ML estimates for real and hypothetical materials:

Calculations on Pd9Ru2Ca [P4/mmm] with ML-r2SCAN yield a permittivity at 633 nm (ε1) of -12.1.